Properties predicted by machine learning for real and hypothetical materials:

compound, space group, system, theory, remark, (0/1-) acceptor level above the valence band [eV]
Na3SbO3, I-43m, Cl on O's site, ML-HSE06, further charges may be stable, 2.95
LiNF₆, R3̄, F monovacancy (V_F), ML-r2SCAN with HSE06 band edges, further charges may be stable, 4.82
Ag₈TiSe₆, Pmn2₁, H atom occupying a Se lattice site (H_Se), ML-HSE06, further charges may be stable, 0.98
ZnGaAsTe, R3m, As-on-Te antisite defect (As_Te), ML-r2SCAN with HSE06 band edges, further charges may be stable, 0.01